Values estimated by a neural network for materials that may not exist (not simulated directly)

Fe70Bi18P12 metallic glass was studied in ML-DFT-r2SCAN (remark: a learned potential made the glass), where its mass density ρ_m equals 8.38 g cm⁻³.
Within ML-DFT-r2SCAN, HoSc5AgSb6As [P1] is found to have a room-temperature resistivity of 39.5 uOhm cm.
Within ML-HSE06 + spin-orbit coupling, the In0.875Ga0.125As0.5Sb0.5/In0.1875Ga0.8125Sb heterojunction, coherently strained to (001)-oriented InAs (remark: this method failed a lab check) is found to have an E_c(second layer) - E_c(first layer) of 0.53 eV.
Gd2ScRhO6(1 0 -1) surface [P2_1/c] (from the bulk band edges) was studied in ML-DFT-r2SCAN, where its ionisation energy equals 4.84 eV.
Within ML-DFT-r2SCAN, Lu3Si5 deposited on AlGaN2 (000-1) is found to have an interfacial energy per unit area (γ_int) of 0.03 J m⁻².
Within an ML model of a learned potential, a-Te53Ge29Se11Ga7 is found to have a ρ_mass of 5.17 g cm⁻³.
Within ML-GW (G₀W₀@r2SCAN), Ag2TeS [Cm] is found to have an estimated bandgap energy of 0.43 eV.
SrGd2O4 (100) with a Sn (110) overlayer was studied in ML-r2SCAN+rVV10 with HSE06 band edges (remark: this method failed a lab check; 4f levels left out), where its n-type barrier height equals 2.43 eV.
Within an ML model of a learned potential, a-SiO2-MgO (molar ratio 83:17) is found to have a ρ_mass of 2.27 g cm⁻³.
The (101) surface of NbCrGa [Amm2] was studied in an ML model of the study of adsorption in HSE06 (starting from r2SCAN's structures), where its E_ads(S) from HSE06 equals -2.97 eV.
Within ML-r2SCAN with HSE06 band edges, S(Be) in ordered BeSe0.25S0.75 [R3m] (optimal growth conditions for forming the defect) (remark: further charges may be stable) is found to have a ΔH_f (E_F = E_VBM + E_g/2) of 3.57 eV.
Sc3IrAs [Cmcm] was studied in ML-r2SCAN+rVV10, where its formation energy equals -1.09 eV/atom.